Estimated by a model fitted to DFT

At the ML-r2SCAN+rVV10 level, the YSi(001)/NbB₂(10-11) interface shows a work of separation of 1.99 J/m2.

According to ML-r2SCAN+rVV10, the WSi₂(001)/CaMg₂Sb₂(0001) interface (remark: this method failed a lab check: work of separation) has a work of separation of 1.31 J/m2.

At the ML-r2SCAN+rVV10 level, the δ-NbN(100)/OsSb₂(101) interface (remark: this method failed a lab check: work of separation) shows a work of separation of 2.1 J/m2.

At the ML-r2SCAN+rVV10 level, the HgPo(100)/Cu₁₅Si₄(100) interface shows a work of separation of 1.64 J/m2.

According to ML-r2SCAN+rVV10, Pm-3m YbPd(110) on C2/m TiO(001) has a work of separation of 1.92 J/m2.

At the ML-r2SCAN+rVV10 level, the Bi₂O₂S(021)/rhombohedral InSe(0001) interface shows a work of separation of 0.26 J/m2.

According to ML-r2SCAN+rVV10, the CaTi₂O₄(010)/ThN(111) interface has a work of separation of 2.5 J/m2.

According to ML-r2SCAN+rVV10, the Tm(10-10)/SrNbO₃(010) interface has a work of separation of 2.85 J/m2.